* monoclinic SnMnO3 (C2/c, No. 15): ML-r2SCAN+U predicted band gap 0.84 eV
* LaAl0.5Lu0.5O3/La0.5Y0.5Ga0.25Sc0.75O3 on PrScO3(001): an ML model of a dielectric-dependent hybrid + spin-orbit coupling (remark: this method failed a lab check) electron barrier from the first layer into the second -0.33 eV
* Ba3Ca/a-ZrO2 stack, with 2 O/nm² at the interface: ML-r²SCAN (remark: a learned potential made the glass; this method failed a lab check) effective work function 3.49 eV
* tetragonal CsAl7O2N6 (I-4m2, No. 119): ML-HSE06 electronic permittivity 3.70
* orthorhombic AgSbWO6 (Imma, No. 74), (0 1 1) surface: ML-r²SCAN ionization energy 5.81 eV
* cubic calcium oxide (100)/orthorhombic barium carbonate (100): ML-r2SCAN+rVV10 with HSE06 band edges valence offset (film less substrate) 1.44 eV
* orthorhombic Ti2Ir2Ga (Immm, No. 71), (1 1 2) surface: ML-RPBE adsorption energy of N by RPBE -1.00 eV
* orthorhombic zinc silicon nitride (010)/tetragonal CaGeN2(101): ML-r2SCAN+rVV10 with HSE06 band edges valence offset (film less substrate) -0.30 eV
* Bi5Po2O12 (C2/m), (10-1) surface: ML-RPBE adsorption energy of O by RPBE 2.47 eV
* orthorhombic Ni8YAl2 (Immm, No. 71): ML-r²SCAN plasma frequency 3.32 eV
* rhombohedral Cs2RuTe3O12 (R-3m, No. 166): ML-r²SCAN mean electron mass 4.6 m_e
* Ta0.53Hf0.47Ox glass: ML-r2SCAN with HSE06's shift (remark: a learned potential made the glass; this method failed a lab check) predicted Tauc gap 4.81 eV
* cubic La4SbTe3 (Pm-3m, No. 221), (1 0 0) surface: ML-RPBE adsorption energy of OH by RPBE -1.29 eV
* niobium monoxide contact to cadmium telluride (001): ML-r2SCAN with HSE06 band edges (remark: this method failed a lab check) electron barrier 0.49 eV
* tetragonal Si2C4S3 (P-4m2, No. 115): ML-r2SCAN+rVV10 bulk modulus 71 GPa
* orthorhombic ordered Hg0.5Cd0.5S (Pmn21, No. 31), Mg replacing Hg, in the growth limit that most favours this defect: ML-r2SCAN+rVV10 with HSE06 band edges (remark: further charges may be stable) formation energy with Fermi level in mid gap -0.02 eV
* amorphous Te85Al15 oxide: an ML model of a learned potential density 4.50 g/cm³
* tetragonal BaMnCo3Pd9 (P4/nmm, No. 129), (1 0 0) surface: ML-r²SCAN work function 3.85 eV
* rhombohedral Y2SnS4 (R-3m, No. 166), temp. 300 K: ML-r²SCAN isotopically pure lattice thermal conductivity 2.19 W/(m K)
* interface between gallium(010) and beryllium aluminate (100): ML-r2SCAN+rVV10 (remark: this method failed a lab check) work of separation 1.37 J/m²
* monoclinic K3La2NpS6 (C2/m, No. 12): ML-r2SCAN+rVV10 hole mass 11.8 m_e
* tetragonal Mg3MnSe4 (I-42m, No. 121): ML-r2SCAN, with HSE06's ε∞ static permittivity 6.9
* monoclinic ZrMo2O8 (C2/m, No. 12), C replacing O: ML-HSE06 (remark: further charges may be stable) transition level above valence band (0/-1) 3.29 eV
* monoclinic CsTlSe2 (C2/c, No. 15): ML-HSE06 predicted band gap 2.05 eV